Task: estimate the ML-r²SCAN result for the (010) surface of BaAlH5 (P21/c).
Answer: γ_surf 0.4 J/m²

Q: What does ML-r²SCAN give for the (011) surface of Y7Al6Cu2Sn3IrPt2 (Pm)?
A: The γ_surf is 1.3 J/m².

Q: What does ML-r²SCAN give for a (11-1)-oriented CsMgCl3·6H2O surface (C2/c)?
A: The γ_surf is 0.2 J/m².

Task: estimate the ML-r²SCAN result for a (0001)-oriented O2Ti4Zn surface (R-3m).
Answer: γ_surf 1.5 J/m²

Task: estimate the ML-r²SCAN+D4 result for the (0001) surface of TiTa3CoOs3Sb4 (R3m).
Answer: γ_surf 2.1 J/m²

Task: estimate the ML-r²SCAN result for a (10-1)-oriented C3Nb2V surface (C2/c).
Answer: γ_surf 1.5 J/m²

Task: estimate the ML-r²SCAN result for a (12-32)-oriented Co3SnTm2 surface (R-3m).
Answer: γ_surf 1.5 J/m²

Task: estimate the ML-r²SCAN+rVV10 result for a (100)-oriented BeCd3S4 surface (P-43m).
Answer: γ_surf 0.8 J/m²

Task: estimate the ML-r²SCAN result for a (001)-oriented niobium difluoride surface (Cmcm).
Answer: γ_surf 0.2 J/m²

Task: estimate the ML-r²SCAN result for a (21-31)-oriented CaRh surface (P-62m).
Answer: γ_surf 1.1 J/m²

Q: What does ML-r²SCAN give for the (111) surface of CaFeSn (F-43m)?
A: The γ_surf is 0.7 J/m².

Q: What does ML-r²SCAN+rVV10 give for a (110)-oriented Ag3PSe4 surface (Pmn2_1)?
A: The γ_surf is 0.3 J/m².

Q: What does ML-r²SCAN+rVV10 give for the (20-1) surface of Ba2GeSe4 (P21/m)?
A: The γ_surf is 0.4 J/m².

Q: What does ML-r²SCAN give for the (001) surface of LaScI2Cl4 (C2)?
A: The γ_surf is 0.0 J/m².

Task: estimate the ML-r²SCAN result for a (010)-oriented ClMgNbO5Sr2 surface (Pc).
Answer: γ_surf 0.9 J/m²

Task: estimate the ML-r²SCAN result for a (010)-oriented CMnN6TbTiV surface (Cc).
Answer: γ_surf 1.2 J/m²